{"formula": "RbCrO2", "sg": "R-3m", "xc": "ML-r2SCAN+U", "logarithmic volume derivative of the magnetic moment": 0.2}
{"formula": "trigonal Sr2SeI2", "sg": "P-3c1", "xc": "ML-r2SCAN+rVV10", "mass per unit volume [g/cc]": 4.3}
{"formula": "rhombohedral intermetallic La4Ni2Pt", "sg": "R-3m", "xc": "ML-r2SCAN", "λ × ρ_0 [×10⁻¹⁶ Ω m²]": 20}
{"formula": "tetragonal AgCuHgSiSe4", "sg": "I-4", "case": "nitrogen atom occupying a selenium lattice site, optimal growth conditions for forming the defect", "xc": "ML-r2SCAN with HSE06 band edges", "remark": "further charges may be stable", "formation energy in the 0 charge state with the Fermi level at the valence band maximum [eV]": 3.6}
{"formula": "YNi2Si2", "sg": "P4/nmm", "xc": "ML-r2SCAN", "CIELAB lightness": 72}
{"formula": "orthorhombic Ba6Ta6Al3N17 (barium tantalum aluminum nitride)", "sg": "Pna2_1", "xc": "ML-r2SCAN+rVV10", "volume per atom [Å3/atom]": 17}
{"formula": "monoclinic Y2GeO5", "sg": "P2_1/c", "xc": "ML-r2SCAN", "Debye temp. (from avg. phonon frequency) [K]": 690}
{"formula": "tetragonal intermetallic HfCo8", "sg": "I4/mmm", "xc": "ML-r2SCAN+rVV10", "largest site-resolved magnetic moment [Bohr magnetons]": 1.9}